Surrogate-model predictions

With surrogate r2SCAN+rVV10, we obtain for β-TeO3(11-20) with a fcc Ag(100) overlayer (remark: this method failed a lab check: work of separation) a work of separation of 2.13 J/m².
With surrogate r2SCAN+rVV10, we obtain for Fm-3m MgSe(100) on Fd-3m Co3O4(100) a work of separation of 1.89 J/m².
Calculations on I41/amd Sn(100) on Fm-3m Rh(100) with surrogate r2SCAN+rVV10 yield a work of separation of 3.58 J/m².
With surrogate r2SCAN+rVV10, we obtain for tetragonal CuAlS2(101) with a cubic YMg(110) overlayer (remark: this method failed a lab check: work of separation) a work of separation of 1.88 J/m².
Calculations on Zr(0001) on LiCl(110) (rock salt structure) with surrogate r2SCAN+rVV10 (remark: this method failed a lab check: a work of adhesion's change between two substrates) yield a work of separation of 0.86 J/m².
Calculations on orthorhombic Ru4Si3(001) with a hexagonal Co(10-10) overlayer with surrogate r2SCAN+rVV10 yield a work of separation of 4.83 J/m².
Calculations on I41md NbAs(103) on Pmmm KAuO2(001) with surrogate r2SCAN+rVV10 (remark: this method failed a lab check: work of separation) yield a work of separation of 0.37 J/m².
Calculations on tetragonal Zr3Te(101) with an orthorhombic VB(001) overlayer with surrogate r2SCAN+rVV10 yield a work of separation of 3.76 J/m².